Surrogate-model predictions

β-Si3N4, complex of B on the Si site and substitutional Re on the Si sublattice by ML-estimated HSE06 (remark: shallow levels aren't counted) -> ε(+1/0) referenced to the valence band edge 1.55 eV
Sc2O3 (space group Ia-3), interstitial Mo in charge state +3, bixbyite by ML-estimated r2SCAN -> migration barrier 2.29 eV
beta-Ga2O3, Sr_Ga-Be_i complex by ML-predicted HSE06 -> energy lowering upon pairing, Sr_Ga(-1) + Be_i(+2) → Sr_Ga–Be_i(+1) 1.1 eV
α-Al2O3, N substituting for O with the Cl_i defect as its nearest neighbour by estimated HSE06 (remark: shallow levels aren't counted) -> transition level for 0/-1 relative to the VBM 4.6 eV
alpha-quartz SiO2 (space group P3221), P on Si's site next to interstitial N by ML-predicted HSE06 (remark: shallow levels aren't counted) -> transition level above valence band (+2/+1) 0.98 eV
zinc-blende ZnTe, fluorine atom occupying a tellurium site paired with a H_i interstitial by estimated HSE06 (remark: shallow levels aren't counted) -> +2/0 level relative to the VBM 0.65 eV
zinc-blende GaAs, nearest-neighbour configuration of interstitial Cl and a single As atom replacing Ga by surrogate HSE06 (remark: shallow levels aren't counted) -> +1/0 level relative to the VBM 0.9 eV
wurtzite AlN (space group P63mc), complex of arsenic substituting for nitrogen and yttrium on the aluminum site by ML-HSE06 -> binding energy (positive if they attract) (between neutral defects) -0.19 eV
rhombohedral LiTaO3, +3 state of Mn_int by ML-estimated r2SCAN -> migration barrier 1.55 eV
monoclinic HfO2 (space group P21/c), calcium atom occupying a hafnium site paired with an iron atom occupying a hafnium site by ML-estimated HSE06 (remark: shallow levels aren't counted) -> -1/-2 level, VBM-referenced 1.71 eV
tetragonal rutile SnO2, Hf-on-Sn substitution immediately neighbouring Si on the Sn sublattice by surrogate HSE06 -> reaction energy gain for Hf_Sn(+1) + Si_Sn(+1) → Hf_Sn–Si_Sn(+2) 0.21 eV
sinoite (Si2N2O), complex of a missing nitrogen atom and a hydrogen atom at an interstitial site by estimated HSE06 -> neutral binding energy 4.28 eV
4H-SiC, extra Na atom between lattice sites paired with a single Ni interstitial at nearest-neighbour distance by estimated HSE06 (remark: shallow levels aren't counted) -> +1/0 charge-state transition energy above the VBM 2.43 eV
fluorite CaF2, Nb on Ca's site next to Sr on Ca's site by ML-predicted HSE06 -> charge-neutral pair binding energy 0.18 eV
quartz-type GeO2, complex of N on the O site and a C interstitial by surrogate HSE06 (remark: shallow levels aren't counted) -> E_C − ε(+3/+2) 5.35 eV
B3 AlAs, Cu_Al substitutional defect with the Ti-on-Al substitution as its nearest neighbour by ML-HSE06 -> neutral binding energy 1.07 eV
fluorite-type CoSi2, Cr_Co-V_Co pair by ML-r2SCAN -> energy barrier for diffusion (excluding formation) 2.57 eV
wurtzite ZnO, La on the Zn site paired with a Zn vacancy with charge -1 by ML-predicted r2SCAN -> migration barrier 1.77 eV
SiGe, ordered as zinc blende (the real alloy is random), nearest-neighbour pair of a single Ge vacancy and the Al_Si substitutional defect by ML-HSE06 -> binding energy for all-neutral constituents 0.97 eV
bixbyite In2O3 (space group Ia-3), Cu_i-Ni_i complex by estimated HSE06 (remark: shallow levels aren't counted) -> energy of the +2/+1 transition above the valence band top 2.01 eV
Cu2O (space group Pn-3m), F on O's site next to Ga on O's site by surrogate HSE06 (remark: shallow levels aren't counted) -> transition level above valence band (+2/0) 0.67 eV
TiO2 (space group I41/amd), interstitial Mo atoms in the +2 charge state, anatase by ML-predicted r2SCAN -> rate-limiting migration barrier 1.48 eV
wurtzite BeO (space group P63mc), As on O's site next to Ti on Be's site by estimated HSE06 -> binding energy with the Fermi level at mid-gap 2.51 eV
silicon, Na at an interstitial site in the first coordination shell of F at an interstitial site by ML-HSE06 -> binding energy (positive if they attract) (between neutral defects) 1.5 eV